Surrogate-model predictions

formula & space group & system & functional & result \\
\hline
quartz-type GeO2 & - & Cl atom at an interstitial site beside Ti in place of one Ge atom & ML-predicted HSE06 & equilibrium binding energy at the host's own trapped hole's level 0.35 eV \\
α-quartz SiO2 & - & substitutional C on the O sublattice next to Y in place of one Si atom & ML-predicted HSE06 & charge-neutral pair binding energy 2.79 eV \\
wurtzite ZnO & - & Ca on Zn's site next to Mg on Zn's site & ML-estimated HSE06 & binding energy (positive if they attract) (Ca_Zn(0) + Mg_Zn(0) → Ca_Zn–Mg_Zn(0)) -0.02 eV \\
cubic BN & - & Be_B-W_B complex & ML-predicted HSE06 & binding energy (positive if they attract) (Be_B(-1) + W_B(+3) → Be_B–W_B(+2)) 2.01 eV \\
Si2N2O & Cmc21 & La_Si-Mg_Si complex & ML-predicted HSE06 & charge-conserving binding energy for La_Si(0) + Mg_Si(-1) → La_Si–Mg_Si(-1) 1.11 eV \\
SiGe, ordered as zinc blende (the real alloy is random) & - & Ga_Si-Pt_Ge pair & ML-predicted HSE06 & binding energy (positive if they attract) (between neutral defects) 0.77 eV \\
anatase TiO2 & - & Se on O's site next to interstitial Cl & ML-estimated HSE06 & binding energy (positive if they attract) (Fermi level at the conduction band's bottom) 0.23 eV \\
monoclinic ZrO2 & - & W substituting for Zr adjacent to N occupying one O site & ML-estimated HSE06 & defect-pair binding energy for N_O(-1) + W_Zr(0) → N_O–W_Zr(-1) 0.2 eV \\
MgO & Fm-3m & Cl_O-F_O complex & ML-HSE06 & binding energy (positive if they attract) (Fermi level at mid-gap) -0.3 eV \\
Hf0.5Zr0.5O2 in hafnia's polar orthorhombic form, with Hf and Zr in alternate (001) planes & - & 1NN complex of Si occupying one Hf site with substitutional S on the O site & ML-estimated HSE06 & binding energy of the neutral pair 1.68 eV \\
4H-SiC & - & nearest-neighbour pair of Ti on the Si sublattice and a single Sn atom replacing Si & ML-estimated HSE06 & binding energy (positive if they attract) (Sn_Si(0) + Ti_Si(0) → Sn_Si–Ti_Si(0)) -0.01 eV \\
polar orthorhombic HfO2 & - & substitutional Se on the O sublattice next to a Co atom at an interstitial site & ML-estimated HSE06 & fixed-charge binding energy (q = +1) 0.41 eV \\